According to ML-r2SCAN+rVV10 shifted to the HSE06 gap, RbKCuVTe4 (Cm) has a direct absorption onset at α = 10 μm⁻¹ of 1.62 eV.
According to ML-r2SCAN+U shifted to the HSE06 gap, Ba1 O8 Ti4 (C2/m, #12) has a direct absorption onset at α = 10 μm⁻¹ of 1.82 eV.
At the ML-r2SCAN shifted to the HSE06 gap level, NaCa2ReN4 (P21/m) shows a direct absorption onset at α = 10 μm⁻¹ of 3.91 eV.
According to ML-r2SCAN shifted to the HSE06 gap with spin–orbit coupling, Bi1 Ca1 F1 S2 (P4/nmm, #129) has a direct absorption onset at α = 10 μm⁻¹ of 1.22 eV.
According to ML-r2SCAN shifted to the HSE06 gap, KTcO4 (I41/a) has a direct absorption onset at α = 10 μm⁻¹ of 4.80 eV.
At the ML-r2SCAN+rVV10 shifted to the HSE06 gap level, Ba2SiS4 (I4/mcm) shows a direct absorption onset at α = 10 μm⁻¹ of 4.72 eV.
At the ML-r2SCAN shifted to the HSE06 gap level, Al2 Ga4 O9 (Ia$\bar{3}$, #206) shows a direct absorption onset at α = 10 μm⁻¹ of 6.24 eV.
At the ML-r2SCAN+U shifted to the HSE06 gap level, MnMoF5 (P212121) shows a direct absorption onset at α = 10 μm⁻¹ of 6.03 eV.